Task: estimate the ML-r2SCAN result for a (0001) slab of ZnRhSc (P-3m1).
Answer: specific surface energy 1.35 J m⁻²